Machine-learning estimates, not calculations

Ca on Ge's site next to O on Ge's site in zinc-blende SiGe in F-43m (an ordered alloy) was studied in ML-HSE06, where its association energy (> 0 is attractive) for (Ca_{Ge}-O_{Ge})²⁺ formed from Ca_{Ge}⁰ + O_{Ge}²⁺ equals 1.5 eV.

A Sb–Fe defect pair (Sb_{Ga}–Fe_{i}) in zincblende GaAs in F-43m was studied in ML-HSE06, where its association energy (> 0 is attractive) for (Sb_{Ga}-Fe_{i})⁰ formed from Sb_{Ga}²⁺ + Fe_{i}⁰ + 2 e⁻ equals 0.09 eV.

Within surrogate HSE06, a Mg–Sr defect pair (Mg_{Al}–Sr_{Al}) in theta-Al2O3 is found to have an association energy (> 0 is attractive) for Fermi energy at the valence band edge of 0.75 eV.

A Sn–Ti defect pair (Sn_{Ce}–Ti_{Ce}) in cubic CeO2 was studied in ML-HSE06, where its association energy (> 0 is attractive) for neutral defects equals 0.31 eV.